Machine-learning estimates, not calculations

ML-HSE06 gives one Cr atom in an interstitial position paired with the B_Hf substitutional defect at nearest-neighbour distance in polar orthorhombic HfO2 (remark: shallow levels aren't counted) a transition level above valence band (+4/+3) of 0.3 eV.
ML-predicted HSE06 predicts that the Si_Ga-Mn_i pair in wurtzite GaN (remark: shallow levels aren't counted) has a thermodynamic charge transition level (+3/+2) from the valence band of 1.02 eV.
ML-predicted HSE06 gives the F_i defect with the Ga_C substitutional defect as its nearest neighbour in 4H-SiC (remark: shallow levels aren't counted) a thermodynamic -1/-2 level above the valence band of 2.01 eV.
surrogate HSE06 gives Mg on Al's site next to Si on O's site in α-Al2O3 (remark: shallow levels aren't counted) a position of the +5/+3 level above the VBM of 2.03 eV.